Learned estimates of DFT results for real and hypothetical materials (not calculations):

With ML-HSE06+SOC, we obtain for In0.25Ga0.75As0.3125Sb0.6875/AlGaSb (87.5% Al), pseudomorphic on GaAs(001) (remark: this method failed a lab check) an E_c(Al0.875Ga0.125Sb) - E_c(In0.25Ga0.75As0.3125Sb0.6875) of -0.03 eV. Calculations on GaP/Al0.375Ga0.625As0.875Sb0.125 on In0.25Ga0.75As(001) with ML-HSE06+SOC (remark: this method failed a lab check) yield an E_c(Al0.375Ga0.625As0.875Sb0.125) - E_c(GaP) of 0.30 eV. With ML-HSE06+SOC, we obtain for ZnS0.4375Te0.5625/Al0.3125Ga0.6875As0.75Sb0.25 on GaAs(001) (remark: this method failed a lab check) an E_c(Al0.3125Ga0.6875As0.75Sb0.25) - E_c(ZnS0.4375Te0.5625) of -0.12 eV. With ML-HSE06+SOC, we obtain for InGaAs (93.75% In)/InGaP (93.75% In), pseudomorphic on InP(001) (remark: this method failed a lab check) an E_c(In0.9375Ga0.0625P) - E_c(In0.9375Ga0.0625As) of 0.48 eV. Calculations on AlGaAs (68.75% Al)/Si0.46875Ge0.46875Sn0.0625, pseudomorphic on Si0.25Ge0.75(001) with ML-HSE06+SOC (remark: this method failed a lab check) yield an E_c(Si0.46875Ge0.46875Sn0.0625) - E_c(Al0.6875Ga0.3125As) of -0.22 eV. Calculations on AlAsP (12.5% P)/Al0.5Ga0.5As0.75P0.25, pseudomorphic on GaAs(110) with ML-HSE06+SOC (remark: this method failed a lab check) yield an E_c(Al0.5Ga0.5As0.75P0.25) - E_c(AlAs0.875P0.125) of 0.23 eV. Calculations on AlPSb (93.75% Sb)/In0.8125Ga0.1875As0.75Sb0.25, pseudomorphic on InAs0.9375Sb0.0625(110) with ML-HSE06+SOC (remark: this method failed a lab check) yield an E_c(In0.8125Ga0.1875As0.75Sb0.25) - E_c(AlP0.0625Sb0.9375) of -1.29 eV. With ML-HSE06+SOC, we obtain for GaPSb (62.5% Sb)/Al0.5Ga0.5As0.75Sb0.25, pseudomorphic on GaAs(001) (remark: this method failed a lab check) an E_c(Al0.5Ga0.5As0.75Sb0.25) - E_c(GaP0.375Sb0.625) of 0.03 eV. Calculations on InAlAs (31.25% In)/InGaAs (62.5% In), pseudomorphic on InP(001) with ML-HSE06+SOC (remark: this method failed a lab check) yield an E_c(In0.625Ga0.375As) - E_c(In0.3125Al0.6875As) of -0.87 eV. With ML-HSE06+SOC, we obtain for silicon/SiGe (40.625% Ge), pseudomorphic on Zn0.875Cd0.125Se(001) (remark: this method failed a lab check) an E_c(Si0.59375Ge0.40625) - E_c(Si) of 0.31 eV. With ML-HSE06+SOC, we obtain for SiGe (40.625% Ge)/SiGe (31.25% Ge), pseudomorphic on Si0.25Ge0.75(001) (remark: this method failed a lab check) an E_c(Si0.6875Ge0.3125) - E_c(Si0.59375Ge0.40625) of -0.09 eV. Calculations on In0.6875Ga0.3125As0.625Sb0.375/In0.8125Al0.1875As0.125P0.5625Sb0.3125, pseudomorphic on InP0.5Sb0.5(001) with ML-HSE06+SOC (remark: this method failed a lab check) yield an E_c(In0.8125Al0.1875As0.125P0.5625Sb0.3125) - E_c(In0.6875Ga0.3125As0.625Sb0.375) of 0.40 eV.